Predictions of a model fitted to DFT for possibly hypothetical materials (not calculations):

Sr2La3Sc6As4Pd3Au (P-4m2) was studied in ML-DFT (r2SCAN), where its least unscreened plasma energy over polarisations equals 0.87 eV.
MnAu2Cu6 (P-62m) was studied in ML-DFT (r2SCAN), where its least unscreened plasma energy over polarisations equals 4.84 eV.
Sc4AuZnC2 (P-6m2) was studied in ML-DFT (r2SCAN), where its least unscreened plasma energy over polarisations equals 1.30 eV.
Within ML-DFT (r2SCAN), ZrV3Si4P4 (P4/nmm) is found to have a least unscreened plasma energy over polarisations of 1.64 eV.
Within ML-DFT (r2SCAN), Sc3Ni8Pd (R3m) is found to have a least unscreened plasma energy over polarisations of 2.57 eV.
ZnAs2Ir3Rh9 (P4/mmm) was studied in ML-DFT (r2SCAN), where its least unscreened plasma energy over polarisations equals 3.63 eV.
Within ML-DFT (r2SCAN), Mg4Cu2AgIn (P-6m2) is found to have a least unscreened plasma energy over polarisations of 5.35 eV.
Sr2RhSi (Amm2) was studied in ML-DFT (r2SCAN), where its least unscreened plasma energy over polarisations equals 1.40 eV.
Sn2PtAu (R-3m) was studied in ML-DFT (r2SCAN), where its least unscreened plasma energy over polarisations equals 6.46 eV.
Ba4Zn4Ga4NiGe7 (Pmm2) was studied in ML-DFT (r2SCAN), where its least unscreened plasma energy over polarisations equals 1.11 eV.
Ag3Au5In (C2/m) was studied in ML-DFT (r2SCAN), where its least unscreened plasma energy over polarisations equals 6.98 eV.
YNi4Ga (Cmmm) was studied in ML-DFT (r2SCAN), where its least unscreened plasma energy over polarisations equals 3.65 eV.
BaAgGa2 (Pnma) was studied in ML-DFT (r2SCAN), where its least unscreened plasma energy over polarisations equals 2.26 eV.
Within ML-DFT (r2SCAN), Hf4SnZn (P4/mcc) is found to have a least unscreened plasma energy over polarisations of 2.80 eV.
Within ML-r2SCAN+rVV10, CaYSe2 (I41/amd) is found to have a least unscreened plasma energy over polarisations of 3.69 eV.
Within ML-r2SCAN+rVV10, NiIn2IrSe (P4/mmm) is found to have a least unscreened plasma energy over polarisations of 3.51 eV.
SrRu2SnBi (P4/nmm) was studied in ML-DFT (r2SCAN), where its least unscreened plasma energy over polarisations equals 2.44 eV.
Within ML-DFT (r2SCAN), CaYPd4Ge4 (Pmc21) is found to have a least unscreened plasma energy over polarisations of 2.76 eV.
Within ML-DFT (r2SCAN), SrRhPd2Al4 (R-3m) is found to have a least unscreened plasma energy over polarisations of 2.52 eV.
Within ML-DFT (r2SCAN), Ca3Ag2Ge4 (C2/m) is found to have a least unscreened plasma energy over polarisations of 2.29 eV.
BaMg2Ag2 (I4/mmm) was studied in ML-DFT (r2SCAN), where its least unscreened plasma energy over polarisations equals 4.32 eV.
Within ML-r2SCAN+rVV10, Sc2PtGa (R3m) is found to have a least unscreened plasma energy over polarisations of 3.00 eV.
Mg11Sc2Sn6 (Amm2) was studied in ML-r2SCAN+rVV10, where its least unscreened plasma energy over polarisations equals 2.09 eV.
TmWCu (P-62m) was studied in ML-DFT (r2SCAN), where its least unscreened plasma energy over polarisations equals 2.55 eV.